All results below come from a machine-learned surrogate that estimates what the named method would give; none is a calculation or measurement. Some random noise has been added.

The short answer is that the ML-predicted HSE06 defect-pair binding energy for the Nb_i defect paired with a single Na interstitial at nearest-neighbour distance in germanium (remark: all defects neutral) is 0.7 eV.
The ML-predicted HSE06 stepwise interstitial binding energy for a vacancy whose nearest neighbours include one Sb in Si after capturing an interstitial Ni atom (remark: all defects neutral) is about 2.97 eV.
The table lists the ML-predicted HSE06 pair binding energy (energy of the isolated neutral defects minus that of the neutral pair) for a single Bi atom replacing Ge and Na on the Ge sublattice side by side in SiGe, ordered as zinc blende (the real alloy is random) as 2.38 eV.
What does ML-predicted HSE06 give for the neutral-interstitial binding energy of the Fe interstitial attached to the vacancy-dopant cluster N4V in germanium? about 1.3 eV.
Turning to the vacancy-centred InB2V cluster in silicon, the ML-predicted HSE06 total binding energy (neutral cluster relative to all its separate neutral parts, positive if bound) amounts to about 3.0 eV.
[ML-predicted HSE06] The stepwise interstitial binding energy for interstitial W added to the Se2V complex in silicon (remark: all defects neutral) is 2.3 eV.
ML-predicted HSE06 predicts the interstitial trapping energy for the vacancy-dopant cluster Ge2V in silicon after capturing Au at an interstitial site (remark: all defects neutral) to be 5.49 eV.
For the neutral complex binding energy of the S interstitial immediately neighbouring interstitial F in germanium, ML-predicted HSE06 yields 0.9 eV.
The short answer is that the ML-predicted HSE06 total binding energy (neutral cluster relative to all its separate neutral parts, positive if bound) for the Mg3TeV complex in germanium is about 5.6 eV.
Based on ML-predicted HSE06, the neutral-interstitial binding energy for the Pt_i defect attached to a cluster of two Be substituted next to a vacancy in silicon is estimated at 3.78 eV.
As for an interstitial vanadium atom added to a vacant site bordered by four N in substitutional positions in silicon (remark: all defects neutral), the stepwise interstitial binding energy with ML-predicted HSE06 comes out at -0.1 eV.
For the Zr_Si substitutional defect with one Zn atom in place of a host Ge atom as its nearest neighbour in SiGe, the ML-predicted HSE06 neutral-pair binding energy is 0.82 eV.
For a complex of O at an interstitial site and Si at a site normally held by Ge at nearest-neighbour separation in germanium, the ML-predicted HSE06 neutral complex binding energy is 1.1 eV.
In the case of the first-neighbour pair formed by Sn on a host lattice site and the Fe interstitial in Ge, the binding energy (energy released when two neutral defects form a neutral pair) from ML-predicted HSE06 is 0.33 eV.
ML-predicted HSE06 puts the pair binding strength (energy by which the neutral pair lies below its separate neutral constituents) for a single F atom replacing Si paired with one Y atom in place of a host Ge atom at nearest-neighbour distance in SiGe, ordered as zinc blende (the real alloy is random) at about 3.96 eV.
Note on the dopant-decorated vacancy S3V in Si: cluster binding energy (isolated neutral vacancy and dopants minus the neutral cluster) with ML-predicted HSE06 is 8.33 eV.
Within the ML-predicted HSE06 approximation, the defect binding energy (pair and separate parts all uncharged, positive means bound) for a single S interstitial with the La-on-Si substitution as its nearest neighbour in SiGe, ordered as zinc blende (the real alloy is random) takes the value 1.78 eV.
ML-predicted HSE06 puts the binding energy (separated minus paired, all defects neutral) for an extra Ni atom between lattice sites and Mo substituting for Ge on neighbouring sites in Ge at about 1.48 eV.
